Surrogate-model predictions

ML-estimated r²SCAN+rVV10 predicts that body-centered cubic Mo(110) on top of monoclinic HfSe$_{3}$(001) (remark: this method failed a lab check: work of separation) has a work of separation of 2.13 J/m².
ML-estimated r²SCAN+rVV10 gives tetragonal MoO$_{2}$(101) on top of orthorhombic TlAgTe(101) (remark: this method failed a lab check: work of separation) a work of separation of 0.96 J/m².